Neural-network predictions for possibly hypothetical materials

Within ML-r2SCAN+U, SrMn(AsO4)2 [C2/m] is found to have a hole effective mass of 4 m0.
Within ML-r2SCAN meta-GGA, the (0001) surface plane of Sc2Au4N [P-3m1] is found to have a surface energy per unit area of 0.9 J m⁻².
the AuBr (001) [P4_2/ncm]/SrS2 (100) [I4/mcm] heterointerface, fit 2 was studied in ML-r2SCAN+rVV10 with HSE06 band edges, where its valence band discontinuity ΔEv (positive if higher in AuBr) equals -1.1 eV.
bilayer ZrCl2 was studied in ML-r2SCAN+rVV10 (remark: this method failed a lab check), where its W_sep equals 0.25 J m⁻².
The F self-interstitial in FeInF4 [C2/c] was studied in ML-r2SCAN with HSE06 band edges (remark: further charges may be stable), where its transition level ε(1−/0) measured from the VBM equals 0.8 eV.
LiZnSb [P4/nmm] was studied in ML-r2SCANh, where its estimated band-gap energy equals 0.6 eV.
Within ML-r2SCAN+rVV10 with HSE06 band edges, Pt3Sn (111) on Zr-terminated orthorhombic perovskite-structured SrZrO3 (101) is found to have an n-SBH of 2.6 eV.
amorphous Fe60B9Mo22Cu9 alloy was studied in ML-r2SCAN meta-GGA (remark: a learned potential made the glass), where its formation energy E_f equals 0.2 eV/atom.
Within ML-r2SCAN meta-GGA, amorphous Sc62Ni38 (remark: a learned potential made the glass) is found to have a formation energy E_f of -0.3 eV/atom.
Pt3Sn (111) on Ti-terminated Mn5Si3-structured Ti5Si3 (10−11) was studied in ML-r2SCAN+rVV10 (remark: this method failed a lab check), where its ideal work of separation equals 4.2 J m⁻².
The (31-2) surface plane of Na2PbIn2O6 [C2/m] was studied in ML-r2SCAN meta-GGA, where its surface energy per unit area equals 0.7 J m⁻².
Within ML-r2SCAN meta-GGA, the (101) surface plane of LiCd(SO4)F [Pnma] (from the bulk band edges) is found to have a valence band maximum below the vacuum level of 7.4 eV.
WPd6Ni [Amm2] was studied in ML-r2SCAN meta-GGA, where its enthalpy of formation equals 0.0 eV/atom.
amorphous Si41Te59 was studied in ML-HSE06 hybrid DFT (remark: a learned potential made the glass), where its estimated electronic gap not counting tail states equals 1.8 eV.
Within ML-r2SCAN with HSE06 band edges, a PtBi/H-terminated diamond (001) Schottky junction (remark: this method failed a lab check) is found to have an n-SBH of 4.9 eV.
Within ML-r2SCAN meta-GGA, Ca2Pt4ZnSe3 [P-4m2] is found to have an estimated band-gap energy of 0.0 eV.
Within ML-r2SCAN with HSE06 band edges, a H interstitial defect in YNbO4 [C2/c] (growth conditions most conducive to defect formation) (remark: further charges may be stable) is found to have an energy of defect formation with the Fermi level at the gap centre of 0.7 eV.
Pd substituting for Si in SiC [F-43m] was studied in ML-r2SCAN with HSE06 band edges (remark: further charges may be stable), where its transition level ε(1−/0) measured from the VBM equals 1.7 eV.
Within ML-r2SCAN meta-GGA, Nb(SH)S [Pnma] is found to have an electron band mass of 1.0 m0.
Within ML-r2SCAN meta-GGA, amorphous 56.1SnO2-22.3In2O3-21.6P2O5 (mol%) (remark: a learned potential made the glass) is found to have a total dielectric constant (electronic + ionic) of 11.
Within ML-r2SCAN+rVV10, Y6GaS4 [Cmcm] is found to have an ωp of 2.4 eV.
monolayer HfS2 on NiSi2(111) was studied in ML-r2SCAN+rVV10 with HSE06 band edges (remark: this method failed a lab check), where its n-SBH equals 0.3 eV.
Within ML-r2SCAN on a learned potential's paths, Nb vacancy diffusion in Nb [P4_2/mnm] (path: the easiest) is found to have an E_mig of 0.4 eV.
The Sb self-interstitial in BaAgSb [P6_3/mmc] was studied in ML-r2SCAN+rVV10 with HSE06 band edges (remark: further charges may be stable), where its transition level ε(1−/0) measured from the VBM equals 0.0 eV.